# Learned estimates of DFT results for possibly hypothetical materials

[ML-r2SCAN with HSE06 band edges] cubic AlAs (space group #216), O-on-As substitution (O(As)) (remark: further charges may be stable): ε(+1/0) − E_v = 0.88 eV
[ML-r²SCAN] monoclinic C3RuV2 (space group #12), (10-1) surface plane: work function φ = 4.41 eV
[ML-r²SCAN] ZrAlGaAg (space group P4/mmm): bare plasma frequency ω_pl = 5.07 eV
[ML-r2SCAN+rVV10] calcite-type MgCO3 (10−14) with a W (110) overlayer (remark: this method failed a lab check): work of interfacial separation per unit area = 0.69 J/m^2